According to ML-r2SCAN+U and PBEsol+U, AsS₂ (space group P4/ncc) has an ε_∞ of 7.91.